Ni<sub>3</sub>BiN (space group Pm-3m, no. 221) was studied in ML-r²SCAN+rVV10, where its predicted electronic band gap equals 0.0 eV. Mg<sub>3</sub>V<sub>7</sub>Si<sub>5</sub>O<sub>20</sub> (space group C2/m, no. 12) was studied in ML-HSE06, on the structure from r²SCAN+U, where its clamped-ion dielectric permittivity ε(∞) equals 3.6.